According to ML-r2SCAN meta-GGA, KAg$_{7}$Cr$_{8}$Ge$_{8}$S$_{32}$ (Fmm2, no. 42) has a K$_{0}$ of 57 GPa. According to ML-r2SCAN meta-GGA, Ti4Cr4Si7 (I4/mmm) has a K$_{0}$ of 155 GPa. According to ML-r2SCAN meta-GGA, FrDySe$_{2}$ (P2$_{1}$, no. 4) has a K$_{0}$ of 32.8 GPa. According to ML-r2SCAN meta-GGA, In5Ir3 (Cmmm) has a K$_{0}$ of 137 GPa. According to ML-r2SCAN meta-GGA, HgMg$_{4}$S$_{5}$ (P3m1, no. 156) has a K$_{0}$ of 60 GPa. At the ML-r2SCAN meta-GGA level, MnPd$_{12}$Sn$_{3}$ (P4/mmm, no. 123) shows a K$_{0}$ of 165 GPa. At the ML-r2SCAN+U level, Sr$_{2}$Mg$_{2}$Ga$_{10}$Ge$_{2}$O$_{23}$ (P-42$_{1}$m, no. 113) shows a K$_{0}$ of 126 GPa. According to ML-r2SCAN meta-GGA, ScGa$_{2}$Co$_{6}$CuAs$_{6}$ (P-62m, no. 189) has a K$_{0}$ of 149 GPa. According to ML-r2SCAN meta-GGA, Zn14InPdRh2 (Fm-3m) has a K$_{0}$ of 114 GPa. At the ML-r2SCAN+rVV10 level, Li$_{4}$Zr$_{3}$GaSn$_{18}$Ge$_{6}$ (Cm, no. 8) shows a K$_{0}$ of 58 GPa. According to ML-r2SCAN meta-GGA, Al$_{4}$As (I4/m, no. 87) has a K$_{0}$ of 81 GPa. According to ML-r2SCAN+rVV10, LaNbSe$_{4}$ (P2/c, no. 13) has a K$_{0}$ of 59 GPa.